compound  space group  case  functional  remark  result
ScSbTe3  Pnma, #62  Rh-on-Sb substitution  ML-r2SCAN+rVV10 with HSE06 band edges  further charges may be stable  acceptor ionization energy (0/−) 0.50 eV
GdTaO4 (gadolinium tantalum oxide)  C2/c, #15  (0 0 1) surface, from the bulk band edges  ML-r²SCAN  -  valence band maximum below the vacuum level 7.61 eV